Surrogate-model predictions

According to estimated r2SCAN+rVV10, Pm-3m BaSnO3(100) deposited on Pnma SrHfO3(101) has a work of separation (WoS) of 3.1 J/m².